Approximate values: calculated results with some random noise added.

Next is Cd migration by the vacancy mechanism in MgO (Fm-3m, rock-salt, on Mg's site, paired with a vacancy of Mg, charge -2), where approximate r2SCAN puts the 3D migration barrier at about 2.6 eV.
If you need the 3D migration barrier for La migration by the interstitial mechanism in GaAs (F-43m, zinc-blende, charge +3), approximate r2SCAN gives 1.2 eV.
[approximate r2SCAN] The migration barrier in the (1 0 -1) plane for V(Ti)-mediated Al(Ti) diffusion in anatase titania (-5 charge state) (remark: The guest and the vacancy have formal charges of one sign, so they may repel, and be kept together only by the definition) is about 2.12 eV.
Our approximate r2SCAN estimate of the migration barrier in the (0 0 1) plane for Cr(i) diffusion in bulk 2H-tungsten disulphide (+1 charge state, unpaired electrons: 5) is about 0.5 eV.
In the approximate HSE06 description of Au(i) diffusion in garnet Y3Al5O12 (-1 charge state) (remark: r2SCAN's barrier changed by +0.37 eV from the smaller supercell to the larger, so it may not be converged in the cell's size; In r2SCAN a form with the displaced host atom further from the guest, or the host further rearranged, lies up to 0.9 eV below the lowest compact form), the 3D migration barrier is about 0.9 eV.
The predicted 3D migration barrier for N(i) diffusion in rhombohedral lithium tantalate (-3 charge state), using approximate r2SCAN, is 1.17 eV.
Note on Sb(i) diffusion in zinc-blende ZnS (+1 charge state): 3D migration barrier with approximate r2SCAN is about 0.60 eV.
